Cmcm SnSe(010) on P63mc AlN(11-20) | ML-r2SCAN+rVV10 with HSE06 band edges | valence band offset of SnSe with respect to AlN 2.29 eV
C9H11AlO2S (P-1) | ML-r2SCAN+rVV10 | hole mass 7.4 m_e
In$_{2}$CdSeS$_{3}$ (301) surface (Imm2, orthorhombic), from the bulk band edges | ML-r2SCAN | ionisation energy 6.30 eV
Tl(0001) in contact with LaInO$_{3}$(001) (orthorhombic perovskite type) | ML-r2SCAN+rVV10 with HSE06 band edges | Schottky barrier to the conduction band 1.49 eV